Compound & Space group & System & Method & Remark & Result \\
\hline
Hf(0001) on Sc2O3(110) (bixbyite structure) & - & - & ML-r2SCAN+rVV10 & this method failed a lab check & work of separation 1.87 J/m² \\
rubidium copper vanadium sulfide (RbCu$_2$VS$_4$) & Ama2 & $\mathrm{Vac_{S}}$ center & ML-r2SCAN with HSE06 band edges & further charges may be stable & transition level above valence band (+1/0) 1.15 eV \\
Sb4SiSe8 & F-43m & (100) surface & ML-r2SCAN+rVV10 & - & surface energy 0.23 J/m2 \\
amorphous As69Y31 oxide & - & - & an ML model of a learned potential & - & density 4.13 g/cm³ \\
Na$_3$B$_7$O$_{12}$ & P3m1 & - & ML-r2SCAN & - & bulk modulus 75 GPa \\
non-crystalline Fe$_{0.61}$As$_{0.07}$Te$_{0.32}$ & - & - & ML-r2SCAN+rVV10 & a learned potential made the glass & formation energy 0.05 eV/atom \\
Sc$_3$Zn$_8$Ga$_3$Si$_8$Rh$_2$ & R3m & - & ML-r2SCAN & - & resistivity at 300 K 37.2 μΩ cm \\
gadolinium molybdenum oxide (GdMoO$_4$) & C2/c & (110)-oriented surface, from the bulk band edges & ML-HSE06 & - & ionization potential 3.83 eV \\
Mg$_{0.9375}$Zn$_{0.0625}$S/Ga$_{0.6875}$In$_{0.3125}$P interface grown on Ge(110) & - & - & ML-HSE06 with spin–orbit coupling & this method failed a lab check & hole barrier from the first layer into the second -2.07 eV \\
Sn$_3$O$_2$F$_2$ & Pbcn & - & ML-HSE06 & - & estimated band gap 2.64 eV \\
InP channel with an a-Ho$_{0.9}$Si$_{0.1}$O$_{1.55}$ dielectric & - & - & ML-r2SCAN with hybrid band edges & a learned potential made the glass; this method failed a lab check; 4f levels left out & electron barrier 2.50 eV \\
monolayer MoTe2 on NbN(100) & - & - & ML-r2SCAN+rVV10 & - & unrelaxed work of separation 1.15 J/m² \\
indium chromium oxide (In$_{31}$CrO$_{32}$) & I4mm & (116)-oriented surface, from the bulk band edges & ML-r2SCAN & - & ionization potential 4.90 eV \\
magnesium gallium selenide & P$\bar{1}$ & - & ML-HSE06 & - & estimated band gap 2.09 eV \\
solid solution of gallium in silver at a temperature of 500 K & - & - & ML-r2SCAN & - & free energy of segregation to grain boundaries -0.19 eV \\
Li$_6$TiO$_4$(SeO$_4$) & P31m & - & ML-r2SCAN & - & formation energy -2.11 eV/atom \\
GaP$_{0.625}$As$_{0.375}$/InP$_{0.4375}$As$_{0.5625}$ interface grown on GaAs(001) & - & - & ML-HSE06 with spin–orbit coupling & this method failed a lab check & electron barrier from the first layer into the second -0.61 eV \\
monolayer TiS3 on NiAl(110) & - & - & ML-r2SCAN+rVV10 with HSE06 band edges & this method failed a lab check & electron barrier 0.12 eV \\
barium radium titanium oxide (BaRa$_3$Ti$_4$O$_{12}$) & I4mm & neutral $\mathrm{V_{Ba}}$ center, Ba-rich & ML-r2SCAN & - & formation energy 9.29 eV \\
KNaMg2P2 & P4mm & P on Na's site, in the growth that favours it most & ML-r2SCAN+rVV10 with HSE06 band edges & further charges may be stable & formation energy with Fermi level in mid gap 2.02 eV \\
Rb2Ge2Te3 & C2/c & (10-1) surface & ML-r2SCAN+rVV10 & - & surface energy 0.23 J/m2 \\
KN$_2$AtF$_8$ & C2/m & - & ML-r2SCAN & - & hole mass 10.7 m_e \\
barium iron sulfide (BaFe$_2$S$_4$) & P4/nbm & at 300 K & ML-r2SCAN & - & isotopically pure lattice thermal conductivity 4.0 W/(m K) \\
lithium palladium iridium oxide (Li$_4$PdIrO$_6$) & C2 & - & ML-r2SCAN+U & - & estimated band gap 0.36 eV \\
a-HfO$_2$ with a crystalline Nb$_3$W metal gate, interfacial oxygen 4.5 nm⁻² & - & - & ML-r2SCAN & a learned potential made the glass; this method failed a lab check & effective work function 3.98 eV \\
Li$_2$Fe$_2$Sb$_2$O$_9$ & Pbcn & (100)-oriented surface & ML-r2SCAN & - & ionization potential 5.75 eV \\
Ca$_2$Ir$_2$Sn$_3$ intermetallic & C2/m & - & ML-r2SCAN & - & estimated band gap 0.00 eV \\
non-crystalline Si$_{0.85}$Hf$_{0.08}$B$_{0.07}$O$_{1.96}$ & - & - & ML-r2SCAN+rVV10 & a learned potential made the glass & Young's modulus 64 GPa \\
Li$_5$Cd$_2$In$_2$Na$_5$ intermetallic & C2/m & (60$\bar{1}$)-oriented surface & ML-r2SCAN+rVV10 & - & surface energy 0.51 J/m2 \\
non-crystalline aluminum strontium zirconium silicon oxynitride (Sr/(Al+Sr+Zr+Si) = 0.27, Zr/(Al+Sr+Zr+Si) = 0.21, Si/(Al+Sr+Zr+Si) = 0.21, N/(N+O) = 0.44) & - & - & ML-r2SCAN+rVV10 & a learned potential made the glass & Young's modulus 108 GPa \\
LaFeSi$_6$NiMo$_2$ & Pmm2 & (001)-oriented surface & ML-r2SCAN & - & work function 3.26 eV \\
calcium gallium niobium oxide (CaGa$_{11}$Nb$_3$O$_{24}$) & Cm & (10$\bar{1}$)-oriented surface & ML-r2SCAN & - & surface energy 0.91 J/m2 \\